Surrogate-model predictions

ZrS(001) on a GeSe(001) substrate was studied in ML-predicted r2SCAN+rVV10 (remark: this method failed a lab check: work of separation), where its interface separation energy equals 0.46 J/m2.
Within ML-predicted r2SCAN+rVV10, BaO2H2(001) on a CdCl2(0001) substrate is found to have an interface separation energy of 0.3 J/m2.
LuPd(100) on an Ir(111) substrate was studied in ML-predicted r2SCAN+rVV10, where its interface separation energy equals 5.03 J/m2.
Ti(10-11) on a W2C(101) substrate was studied in ML-predicted r2SCAN+rVV10, where its interface separation energy equals 5.62 J/m2.
Within ML-predicted r2SCAN+rVV10, a Rh(001)/HfN(110) (rock salt type) stack (remark: this method has passed no lab check, and failed one on pairs that react) is found to have a work of interfacial separation per unit area of 5.04 J/m2.
P6222 NbGe2(10-10) on P4/mmm NbIr(101) was studied in ML-predicted r2SCAN+rVV10, where its interface separation energy equals 3.55 J/m2.
Within ML-predicted r2SCAN+rVV10, P63/mmc AlTi4N3(0001) on I41md NbAs(001) is found to have an interface separation energy of 4.49 J/m2.
Within ML-predicted r2SCAN+rVV10, Bi(01-12) on a Hf2Si(001) substrate is found to have an interface separation energy of 2.66 J/m2.
Within ML-predicted r2SCAN+rVV10, HgPo(100) on a HfSi2(010) substrate is found to have an interface separation energy of 2.3 J/m2.
Within ML-predicted r2SCAN+rVV10, Pm-3m NdZn(110) on Fm-3m ScS(100) is found to have an interface separation energy of 1.23 J/m2.
Zr2Si(101) on a CaF2(110) substrate was studied in ML-predicted r2SCAN+rVV10 (remark: this method failed a lab check: work of separation), where its interface separation energy equals 1 J/m2.
VN(100) on a Na2PtO2(010) substrate was studied in ML-predicted r2SCAN+rVV10 (remark: this method failed a lab check: work of separation), where its interface separation energy equals 0.98 J/m2.
Within ML-predicted r2SCAN+rVV10, Pt2Ge3(001) on a SrZn2P2(0001) substrate (remark: this method failed a lab check: work of separation) is found to have an interface separation energy of 1.13 J/m2.
Within ML-predicted r2SCAN+rVV10, CoAl(100) on a BaO2(001) substrate (remark: this method failed a lab check: work of separation) is found to have an interface separation energy of 4.07 J/m2.
Within ML-predicted r2SCAN+rVV10, Nb3Sn(100) on an Ir2Si(001) substrate is found to have an interface separation energy of 4.35 J/m2.
Fd-3m YPt2(110) on P21/m ZrTe3(10-1) was studied in ML-predicted r2SCAN+rVV10, where its interface separation energy equals 1.7 J/m2.
a Tl(0001)/YB-terminated YB2(11−21) (aluminium diboride type) stack was studied in ML-predicted r2SCAN+rVV10 (remark: this method has passed no lab check, and failed one on pairs that react), where its work of interfacial separation per unit area equals 1.15 J/m2.
Within ML-predicted r2SCAN+rVV10, I4/mcm Hf2Si(211) on P63/mmc Ti(10-11) is found to have an interface separation energy of 4.11 J/m2.
Within ML-predicted r2SCAN+rVV10, Ti2GaC(0001) on a SrPd5(10-10) substrate is found to have an interface separation energy of 5.02 J/m2.
P42/n Nb3Si(110) on P6/mmm TiB2(10-11) was studied in ML-predicted r2SCAN+rVV10, where its interface separation energy equals 4.57 J/m2.
Ti2GaC(10-10) on an YSb(100) substrate was studied in ML-predicted r2SCAN+rVV10, where its interface separation energy equals 1.21 J/m2.
Within ML-predicted r2SCAN+rVV10, a Rh(001)/LaGaO3(100) (orthorhombic perovskite type) stack (remark: this method failed a lab check: a work of adhesion's change between two substrates) is found to have a work of interfacial separation per unit area of 1.92 J/m2.
TiSe2(0001) on a LiPb(10-11) substrate was studied in ML-predicted r2SCAN+rVV10, where its interface separation energy equals 1.25 J/m2.
CoAl(110) on a ZnIn2Se4(100) substrate was studied in ML-predicted r2SCAN+rVV10 (remark: this method failed a lab check: work of separation), where its interface separation energy equals 1.39 J/m2.
Within ML-predicted r2SCAN+rVV10, Cmc21 MoP2(021) on P41212 TeO2(100) (remark: this method failed a lab check: work of separation) is found to have an interface separation energy of 1.27 J/m2.
Within ML-predicted r2SCAN+rVV10, P63/mmc Ti2GaC(0001) on C2/c BiVO4(110) (remark: this method failed a lab check: work of separation) is found to have an interface separation energy of 3.76 J/m2.
Within ML-predicted r2SCAN+rVV10, NbIr(101) on a MgCu2(100) substrate is found to have an interface separation energy of 3.31 J/m2.
Within ML-predicted r2SCAN+rVV10, Mo(111) on a V2B3(111) substrate is found to have an interface separation energy of 4.27 J/m2.
Within ML-predicted r2SCAN+rVV10, TeO3(11-20) on a TaBO4(110) substrate is found to have an interface separation energy of 1.6 J/m2.
Ta5B6(111) on a Na(100) substrate was studied in ML-predicted r2SCAN+rVV10, where its interface separation energy equals 1.36 J/m2.
Within ML-predicted r2SCAN+rVV10, MnPt(101) on a ScSi(010) substrate is found to have an interface separation energy of 2.78 J/m2.
Within ML-predicted r2SCAN+rVV10, Tc(10-10) on a GaPO4(10-10) substrate (remark: this method failed a lab check: work of separation) is found to have an interface separation energy of 1.4 J/m2.